Values estimated by a neural network:

ML-r2SCAN+rVV10 predicts that AgLiPuBr6 [#163] has an electron effective mass m* of 15 mₑ.

ML-r2SCAN predicts that Si5O6 [#115] has an electron effective mass m* of 0.9 mₑ.

ML-r2SCAN+rVV10 gives Cs4Rb2LaPtO4 [#12] an electron effective mass m* of 2.4 mₑ.

ML-r2SCAN+rVV10 predicts that sodium tellurate dihydrate [#15] has an electron effective mass m* of 0.6 mₑ.

ML-r2SCAN+rVV10 gives Cs3KBr4 [Cmmm] an electron effective mass m* of 0.4 mₑ.

ML-r2SCAN+rVV10 gives VMoTe4 [#187] an electron effective mass m* of 1.3 mₑ.

ML-r2SCAN predicts that Rb2PdBr2F4 [#139] has an electron effective mass m* of 0.6 mₑ.

ML-r2SCAN gives KFeAs [#129] an electron effective mass m* of 1.2 mₑ.

ML-r2SCAN predicts that Zn2Be7S8 [#115] has an electron effective mass m* of 0.5 mₑ.

ML-r2SCAN gives La2ZrN2Se2 [#139] an electron effective mass m* of 0.4 mₑ.

ML-r2SCAN+rVV10 predicts that P4H16Fe3N4Se4 [#15] has an electron effective mass m* of 9 mₑ.

ML-r2SCAN+U+rVV10 gives La3Y2U5Br12Cl18 [#174] an electron effective mass m* of 23 mₑ.

ML-r2SCAN predicts that Na2Li4Zr2Pb2S11 [#15] has an electron effective mass m* of 0.7 mₑ.

ML-r2SCAN predicts that Li6AmMgPaH4O7 [#7] has an electron effective mass m* of 14 mₑ.

ML-r2SCAN+rVV10 gives NaRb3Tl2Br6 [C2/m] an electron effective mass m* of 0.6 mₑ.

ML-r2SCAN+rVV10 predicts that Cs3As2Br6Cl3 [#164] has an electron effective mass m* of 0.4 mₑ.

ML-r2SCAN gives Ca6NbO8 [#225] an electron effective mass m* of 1.6 mₑ.

ML-r2SCAN predicts that Rb4Ba3Ti2Se4O17 [#5] has an electron effective mass m* of 6 mₑ.

ML-r2SCAN+rVV10 gives K2Y2PuO6 [#12] an electron effective mass m* of 17 mₑ.

ML-r2SCAN+rVV10 predicts that MnN2Se2 [#12] has an electron effective mass m* of 1.0 mₑ.

ML-r2SCAN+rVV10 gives C8H6N2O2 [#2] an electron effective mass m* of 4 mₑ.

ML-r2SCAN+U predicts that gallium fluoride [#227] has an electron effective mass m* of 0.5 mₑ.

ML-r2SCAN+rVV10 predicts that C4H3CuI2Te2 [#14] has an electron effective mass m* of 1.4 mₑ.

ML-r2SCAN+rVV10 gives Cu2Al2Te3Se [#31] an electron effective mass m* of 0.3 mₑ.

ML-r2SCAN+rVV10 predicts that K2MgCl4 [Fd-3m] has an electron effective mass m* of 0.5 mₑ.

ML-r2SCAN gives Tl2PbHgF6 [#225] an electron effective mass m* of 0.7 mₑ.

ML-r2SCAN predicts that Na3Gd3In6PdO17 [#166] has an electron effective mass m* of 0.8 mₑ.

ML-r2SCAN, without spin-orbit coupling, over all directions gives Cu3Y2La9O18 [P-1] an electron effective mass m* of 1.5 mₑ.

ML-r2SCAN gives Cs6K4Zn15O20 [#2] an electron effective mass m* of 0.4 mₑ.

ML-r2SCAN predicts that La3NdScTcO11 [#225] has an electron effective mass m* of 2.1 mₑ.

ML-r2SCAN+rVV10 gives Na3MgCl5 [#13] an electron effective mass m* of 0.4 mₑ.

ML-r2SCAN+U+rVV10 predicts that CaCrF5 [P212121] has an electron effective mass m* of 9 mₑ.